Wherever a method is named below, the value is a machine-learned estimate of what it would give, not a calculation or measurement. Some random noise has been added.

As for the interface between Sr(001) and CrB-type YSi(010) containing F at a coverage of 0.44 ML (remark: this method has passed no lab check, and failed one on pairs that react), the relaxed work of separation with estimated r2SCAN+rVV10 comes out at 1.2 J/m².
For a vacancy on the Sb sublattice and substitutional Sn on the Ga site in adjacent positions in the GaSb (F-43m) lattice, the estimated HSE06 pair binding energy (neutral charge states, negative if unbound) is 1.72 eV.
Evaluating the film-substrate work of separation (including relaxation, with the impurity remaining on the surface where it is more stable) for an interface holding a sheet density of 3.8e14 B atoms per cm² between RuAl(110) and WC-ended ζ-Fe2N-type W2C(110) (remark: not checked against measurements) with estimated r2SCAN gives 3.5 J/m².
Q: What is the estimated HSE06 association energy (energy released on pairing, with all species neutral) for the nearest-neighbour pair of a single La atom replacing Zn and a single Mo interstitial in ZnO? A: 0.4 eV.
Estimated r2SCAN+rVV10 puts the work of adhesion (energy per area to part the interface into relaxed surfaces, leaving the impurity where the energy is lower) for the Ag(001)-on-SiO2(0001) (quartz structure) interface carrying H at 3/4 monolayer coverage (remark: this method failed a lab check: a work of adhesion's change between two substrates) at 0.4 J/m².
Estimated r2SCAN predicts the relaxed separation work (lower of the values for leaving the impurity on the film or on the substrate) for Re(0001) on ZrO2(-111) (baddeleyite structure) with 1.4e15 S atoms per square centimetre between them (remark: not checked against measurements) to be 0.0 J/m2.
Note on YF3(001) (β-YF3 structure) covered first with 8.0 atoms/nm² of B and then with Ru(0001) (remark: not checked against measurements): work of separation with estimated r2SCAN is 0.7 J/m2.
Our estimated HSE06 estimate of the defect-pair binding energy for the Na interstitial and one Cl atom in an interstitial position on neighbouring sites in cuprite Cu2O (remark: all defects neutral) is 2.3 eV.
The estimated HSE06 binding energy (separated minus paired, all defects neutral) for Se occupying one Ge site adjacent to a single Nb interstitial in germanium is 1.61 eV.
The estimated r2SCAN result for the dopant segregation energy of the MnSi (FeSi type)/SiGe(001) interface with In on a host lattice site (remark: an idealized interface) is about -1.1 eV.
Note on interstitial F placed at the amorphous Hf0.7Ga0.3O1.85-on-SiGe3(001) interface (remark: an idealized interface; a learned potential made the glass): segregation energy (energy change on moving the dopant from inside the semiconductor to its most stable interface site) with estimated r2SCAN is -0.8 eV.
Evaluating the pairwise binding energy for WSe2 (P63/mmc) with one Zn atom in place of a host W atom sitting right next to an extra Co atom between lattice sites (remark: all defects neutral) with estimated HSE06 gives 2.1 eV.
Within the estimated HSE06 approximation, the incremental interstitial binding energy for the defect in Si made by adding Mo at an interstitial site to a vacancy decorated with three Se on adjacent substitutional sites (remark: all defects neutral) takes the value about 1.6 eV.
Result for a film of Ir(111) on ilmenite-type ZnTiO3(0001) with S at 10.1 atoms per nm² at the interface (remark: this method failed a lab check: a work of adhesion's change between two substrates), estimated r2SCAN+rVV10 level, relaxed work of separation: 0.5 J/m2.
For NbO(110) (niobium monoxide structure) covered first with H at an areal density of 4.7 nm^-2 and then with Sn(100) (remark: not checked against measurements), estimated r2SCAN gives the separation energy per unit area (after relaxation, impurity kept on the side that minimizes the energy) as about 1.1 J/m².
Estimated HSE06 pairwise binding energy for an extra Pd atom between lattice sites with Se on the As sublattice as its nearest neighbour in In0.5Ga0.5As, with In and Ga in alternate (001) planes (the real alloy is mostly random) (remark: all defects neutral): 0.2 eV.
